Compound & Space group & Case & Theory & Remark & Result \\
\hline
a-Si$_{0.81}$Sr$_{0.14}$Al$_{0.05}$O$_{1.835}$ & - & - & ML-r2SCAN & a learned potential made the glass & per-atom formation energy -2.99 eV/atom \\
a-SiYO$_{x}$N$_{y}$ (Si:Y = 92:8, O:N = 57:43) & - & - & ML-r2SCAN with HSE06's shift & a learned potential made the glass; this method failed a lab check & estimated Tauc bandgap E$_{g}$ 4.96 eV \\
cubic NbAuTi & F-43m & (100) slab & ML-r2SCAN & - & specific surface energy 1.92 J m-2 \\
a-Y$_{0.71}$W$_{0.29}$O$_{1.935}$ & - & - & ML-r2SCAN+rVV10 & a learned potential made the glass & Young's modulus E 89 GPa \\
Fd-3m Ge(100) on I41/amd HfSiO4(110) & - & - & ML-r2SCAN+rVV10 with HSE06 band edges & - & valence band step from HfSiO$_{4}$ to Ge 5.07 eV \\
tetragonal Ga$_{4}$AgCa$_{5}$ & P4/mmm & - & ML-r2SCAN & - & plasma energy 5.64 eV \\
RuB2 on AlN(000-1) & - & - & ML-r2SCAN & - & γ$_{int}$ 2.29 J m-2 \\
Ni2P on AlGaN2(0001) & - & - & ML-r2SCAN with HSE06 band edges & this method failed a lab check & n-type Schottky barrier 2.14 eV \\
rhombohedral Ga$_{2}$Zn$_{2}$O$_{5}$ & R3m & - & ML-r2SCAN & - & bulk modulus B$_{0}$ 182 GPa \\
rhombohedral Bi$_{8}$AgIr$_{3}$ & R-3 & - & ML-r2SCAN+rVV10 & - & G 29.8 GPa \\
monoclinic yttrium tantalate & P2/c & Ta-site Ru, in the growth that favours it most & ML-r2SCAN with HSE06 band edges & further charges may be stable & ΔH$_{f}$ (E$_{F}$ = E$_{VBM}$ + E$_{g}$/2) 0.66 eV \\
rhombohedral Pt$_{4}$SiNi & R-3c & - & ML-r2SCAN & - & G 66 GPa \\
a-SiO$_{2}$/niobium oxide/a-HfO$_{2}$ heterostructure with an interlayer cation sheet density of 3.6×10¹⁴ cm⁻² & - & - & ML-r2SCAN & a learned potential made the glass; this method failed a lab check; the HfO2 is largely crystalline & change in threshold voltage -0.238 V \\
Bi dissolved in Ru at 450 K & - & - & ML-r2SCAN & - & grain boundary segregation free energy -1.07 eV \\
amorphous HfO$_{2}$/Au$_{3}$Pd interface, with 2 O/nm² at the interface & - & - & ML-r2SCAN & a learned potential made the glass; this method failed a lab check & gate electrode EWF 5.81 eV \\
monoclinic CrSm$_{2}$O$_{6}$ & C2/c & (001) slab & an ML model of the study of adsorption in HSE06+D4 (starting from r2SCAN's structures) & - & adsorption energy ΔE_S calculated with HSE06+D4 0.22 eV \\
triclinic RuBaTeO$_{6}$ & P-1 & - & ML-r2SCAN & - & average electron effective mass 14.5 mₑ \\
MoS$_{2}$ monolayer/Tl(0001) interface & - & - & ML-r2SCAN+rVV10 & - & unrelaxed separation energy per unit area 0.50 J m-2 \\
triclinic Rb$_{2}$Hf$_{3}$Mo$_{8}$ & P-1 & (100) slab & ML-r2SCAN & - & E$_{vac}$ − E$_{VBM}$ 1.94 eV \\
tetragonal Ga$_{6}$RhY & P4/mmm & neutral missing Ga atom, Ga-rich & ML-r2SCAN & - & E$_{form}$ 0.64 eV \\
amorphous Zn80Ge20 & - & - & ML-r2SCAN & a learned potential made the glass & energy of formation ΔE$_{f}$ 0.15 eV/atom \\
triclinic CrGd$_{6}$Si$_{2}$S$_{14}$ & P1 & - & ML-r2SCAN & - & hole effective mass 10.0 mₑ \\
Y3BO3N2 & Pmmm & O vacancy, in the growth that favours it most & ML-r2SCAN with HSE06 band edges & further charges may be stable & ΔH$_{f}$ (E$_{F}$ = E$_{VBM}$ + E$_{g}$/2) 0.04 eV \\
SrCaY4Ag4 & P-6m2 & - & ML-r2SCAN & - & intrinsic resistivity at 300 K 73 μΩ-cm \\
RbBa3TaGeO8 & R-3c & - & ML-r2SCAN & - & total (electronic + ionic) dielectric constant 18.5 \\
orthorhombic ordered Hf$_{0.5}$Ti$_{0.5}$O$_{2}$ & Cmmm & neutral missing O atom, O-rich & ML-r2SCAN & - & E$_{form}$ 6.04 eV \\
hexagonal Ti$_{3}$Sc$_{5}$S & P6$_{3}$/mcm & one titanium and one scandium atom with their lattice sites swapped, charge: 0 & ML-r2SCAN & - & energy cost of swapping two nearby atoms 0.58 eV \\
Cr(110) on MoO2(100) (tugarinovite structure) & - & - & ML-r2SCAN+rVV10 & this method failed a lab check & separation work 2.73 J m-2 \\
orthorhombic Ru$_{2}$ReY & Pnma & (112) slab & ML-r2SCAN & - & specific surface energy 2.18 J m-2 \\
a-Ga$_{10}$Ge$_{34}$Te$_{56}$ & - & - & an ML model of a learned potential & - & ρ$_{mass}$ 5.33 g/cm^3 \\
hexagonal GaN(10-10)/tetragonal La$_{2}$O$_{2}$Te(101) heterojunction & - & - & ML-r2SCAN+rVV10 with HSE06 band edges & - & valence band step from La$_{2}$O$_{2}$Te to GaN -1.61 eV \\
cubic HfC(100)/rhombohedral CuAlO$_{2}$(01-12) Schottky contact & - & - & ML-r2SCAN+rVV10 with HSE06 band edges & this method failed a lab check & n-type Schottky barrier 1.70 eV \\